ML-r²SCAN predicts that the (211) surface of Ta3AlC (Pm-3m) has an E$_{ad}$ of H using r²SCAN of -1.1 eV.
ML-r²SCAN+rVV10 with HSE06 band edges predicts that a cubic VN(100)/orthorhombic As$_{2}$SO$_{6}$(001) Schottky contact (remark: this method failed a lab check) has a Schottky barrier to the conduction band of 1.6 eV.
ML-r²SCAN predicts that Cr$_{3}$BC$_{2}$ (#59) has a shear modulus of 174 GPa.
ML-r²SCAN+rVV10 predicts that a Sn(100)/Al-terminated 211 MAX-type Nb$_{2}$AlC(0001) stack (remark: this method failed a lab check) has an ideal work of separation of 1.9 J m-2.
ML-r²SCAN gives CaNiAs (P63/mmc) a K$_{0}$ of 82 GPa.
ML-r²SCAN predicts that BaCr2P2 (I4/mmm) (remark: without LO-TO splitting) has a highest-frequency Γ mode without LO–TO splitting of 332 1/cm.
ML-r²SCAN with HSE06 band edges predicts that a barium interstitial (Ba$_\text{i}$) in barium orthosilicate (#139) (in the growth regime where the defect forms most readily) (remark: further charges may be stable) has a formation energy with the Fermi level at midgap of 6.5 eV.
ML-r²SCAN+rVV10 with HSE06 band edges predicts that P63/mmc MoTe2(0001) on R-3m KErTe2(10-14) (remark: 4f levels left out) has a VBO (film − the substrate) of -0.4 eV.
ML-r²SCAN gives Ga$_{5}$LiSe$_{4}$S$_{4}$ (#111) a static relative permittivity of 9.
ML-HSE predicts that substitutional lithium on the calcium site (Li$_\text{Ca}$) in calcium fluoride (#225) (remark: further charges may be stable) has a charge-state transition level (0/−) referenced to the VBM of 1.2 eV.
ML-r²SCAN gives Ta$_{5}$Sr$_{6}$O$_{18}$(11$\bar{2}$0) (#148) a surface formation energy of 1.0 J m-2.
ML-r²SCAN gives crystalline ScTaC2 on amorphous HfO2 (remark: a learned potential made the glass) a rigid work of separation of 2.1 J m-2.
ML-r²SCAN with HSE06's shift gives a-(ZrO$_{2}$)$_{0.516}$(SiO$_{2}$)$_{0.301}$(B$_{2}$O$_{3}$)$_{0.075}$(HfO$_{2}$)$_{0.108}$ (remark: a learned potential made the glass; this method failed a lab check) an estimated optical band gap (Tauc) of 5.4 eV.
ML-r²SCAN gives Ir$_{4}$Ga$_{3}$Mg$_{3}$ (#229) an enthalpy of formation of -0.4 eV atom⁻¹.
ML-r²SCAN gives LuGdCaO$_{4}$(011) (#74) (from the bulk band edges) an ionization potential of 3.6 eV.
ML-r²SCAN+rVV10 with HSE06 band edges predicts that a Cu(110) contact to phosphorene monolayer (remark: this method failed a lab check) has a Schottky barrier to the conduction band of 0.4 eV.
ML-r²SCAN predicts that Ga$_{2}$CdGeTe$_{4}$ (#121) has an estimated bandgap energy of 0.1 eV.
ML-HSE predicts that indium disilicate(001) (#12) (from the bulk band edges) has an ionization potential of 9.2 eV.
ML-r²SCAN+rVV10 predicts that Ge$_{11}$H$_{12}$F$_{2}$N$_{4}$O$_{3}$ (#4) has a m$_{e}$* of 1.5 m0.
ML-r²SCAN+rVV10 with HSE06 band edges predicts that a Ni(100) contact to WSSe monolayer (S side down) (remark: this method failed a lab check) has a Schottky barrier to the conduction band of 0.7 eV.
ML-r²SCAN predicts that Ir$_{3}$NiSr$_{4}$ (#25) has a shear modulus of 25 GPa.
ML-r²SCAN+rVV10 predicts that K$_{4}$SeICl (#88) has a m$_{e}$* of 0.4 m0.
ML-r²SCAN+rVV10 gives the (001) surface of Na2Ir(OH)6 (P-1) (from the bulk band edges) an ionization potential of 3.3 eV.
ML-r²SCAN+rVV10 predicts that C$_{3}$H$_{4}$F$_{3}$NO (#14) has a m$_{e}$* of 5 m0.
ML-r²SCAN+rVV10 predicts that the (11-1) surface of Tb5Se7 (C2/m) has a work function of 4.1 eV.
ML-r²SCAN predicts that NbSr$_{4}$O$_{6}$(11$\bar{2}$0) (#167) has an E$_{ad}$ of H using r²SCAN of -0.7 eV.
ML-r²SCAN predicts that a crystalline Tc$_{3}$Au gate electrode on a-HfO$_{2}$, with 7 O/nm² at the interface (remark: a learned potential made the glass; this method failed a lab check) has an effective metal work function of 5.3 eV.
ML-r²SCAN gives Zn$_{4}$Au$_{3}$ (#71) a free-carrier plasma frequency of 8.2 eV.
ML-HSE gives GaZnPS (#25) an estimated bandgap energy of 2.2 eV.
ML-evGW0 gives Li5YTe4 (C2/m) an estimated bandgap energy of 2.7 eV.
ML-r²SCAN predicts that Zn$_{2}$V$_{8}$Mg$_{15}$O$_{34}$ (#8) has a K$_{0}$ of 155 GPa.
ML-r²SCAN gives SnRh(11$\bar{2}$0) (#194) a work function of 4.6 eV.